# A fitted model's guesses for possibly hypothetical materials (not calculations)

With ML-r2SCAN meta-GGA, we obtain for La3Zn3Ge2 [Cmcm] an estimated band gap E_g of 0.00 eV.
With ML-HSE06 hybrid DFT, we obtain for CdSO4·H2O [P21/c] an electronic contribution to the dielectric constant of 2.61.
Calculations on Os on AlGaN2(0001) with ML-r2SCAN with HSE06 band edges (remark: this method failed a lab check) yield a Schottky barrier Φ_n of 2.65 eV.
Calculations on the YOF(0001)/Pb(001) interface with ML-r2SCAN+rVV10 with HSE06 band edges yield a Schottky barrier Φ_n of 2.85 eV.